cubic LaN(100)/cubic RuSi(100) / ML-r2SCAN+rVV10 with HSE06 band edges / hole barrier from LaN into RuSi -0.7 eV